Machine-learning estimates, not calculations

monoclinic HfO₂, complex of substitutional Sr on the Hf site and substitutional Ba on the Hf site | surrogate HSE06 | complex binding energy for Fermi energy at the conduction band edge (positive if bound) -0.38 eV
3C-SiC in F-43m, Ga on C's site next to interstitial N | estimated HSE06 | complex binding energy for (Ga_C-Nᵢ)[0] formed from Ga_C[0] + Nᵢ[0] (positive if bound) 1.22 eV